Task: estimate the ML-r²SCAN, quasi-harmonic to first order result for yttrium rhodium gallium oxide (YRhGa2O6) (space group P6322, hexagonal).
Answer: αV/3 at 300 K (r2SCAN) 5 ppm/°C

Q: What does ML-r²SCAN, quasi-harmonic to first order give for intermetallic Nb2Ru (space group P42/mnm, tetragonal)?
A: The αV/3 at 300 K (r2SCAN) is 6 ppm/°C.

Task: estimate the ML-r2SCAN meta-GGA result for iron nickel phosphide (FeNiP) (space group Pnma, orthorhombic).
Answer: mean linear CTE at 300 K 13 ppm/°C

Task: estimate the ML-r²SCAN, quasi-harmonic to first order result for BaB2 (space group P6/mmm).
Answer: αV/3 at 300 K (r2SCAN) 13 ppm/°C

Q: What does ML-r²SCAN, quasi-harmonic to first order give for intermetallic LiAl4 (space group P-3, trigonal)?
A: The αV/3 at 300 K (r2SCAN) is 19 ppm/°C.

Task: estimate the ML-r²SCAN, quasi-harmonic to first order result for C13H10N4O4 (space group P-1).
Answer: αV/3 at 300 K (r2SCAN) 21 ppm/°C

Q: What does ML-r2SCAN meta-GGA give for calcium nickel rhodium phosphide (CaNiRhP2) (space group I4/mmm, tetragonal)?
A: The mean linear CTE at 300 K is 13 ppm/°C.

Task: estimate the ML-r2SCAN meta-GGA result for intermetallic Co9Cu3Pt8Au (space group P1, triclinic).
Answer: mean linear CTE at 300 K 11 ppm/°C

Q: What does ML-r²SCAN, quasi-harmonic to first order give for LuAgO2 (space group P63/mmc)?
A: The αV/3 at 300 K (r2SCAN) is 3 ppm/°C.

Task: estimate the ML-r²SCAN+rVV10 result for B4Sb3As (space group P-43m, cubic).
Answer: mean linear CTE at 300 K 5 ppm/°C

Task: estimate the ML-r²SCAN, quasi-harmonic to first order result for BaSnF4 (space group I41/amd).
Answer: αV/3 at 300 K (r2SCAN) 24 ppm/°C

Task: estimate the ML-r²SCAN, quasi-harmonic to first order result for TiC (space group P-6m2).
Answer: αV/3 at 300 K (r2SCAN) 6 ppm/°C

Task: estimate the ML-r2SCAN meta-GGA result for strontium zirconium bismuth oxide (Sr18ZrBi9O5) (space group Cmce, orthorhombic).
Answer: mean linear CTE at 300 K 16 ppm/°C

Q: What does ML-r²SCAN, quasi-harmonic to first order give for LiThAl3Ir5 (space group Im-3m)?
A: The αV/3 at 300 K (r2SCAN) is 8 ppm/°C.

Q: What does ML-r²SCAN+rVV10 give for CrTe8Mo3 (space group I-42d, tetragonal)?
A: The mean linear CTE at 300 K is 10 ppm/°C.

Task: estimate the ML-r2SCAN meta-GGA result for intermetallic Pd3Pt3Rh2 (space group R3m, rhombohedral).
Answer: mean linear CTE at 300 K 10 ppm/°C